Surrogate-model predictions

Within ML-predicted r²SCAN+rVV10, Fm-3m Co2FeSi(100) on I-4 Cu2ZnSnS4(100) (remark: this method failed a lab check: work of separation) is found to have a work of separation of 2.45 J/m².
Within ML-predicted r²SCAN+rVV10, perovskite GdScO$_{3}$(100) on cubic AgCl(100) is found to have a work of separation of 0.99 J/m².
Pm-3m SrMg(100) on F-43m CdS(100) was studied in ML-predicted r²SCAN+rVV10 (remark: this method failed a lab check: work of separation), where its work of separation equals 2.5 J/m².
rhombohedral LaCuO$_{3}$(10$\bar{1}$4) on hexagonal Ti$_{2}$GaC(0001) was studied in ML-predicted r²SCAN+rVV10, where its work of separation equals 7.6 J/m².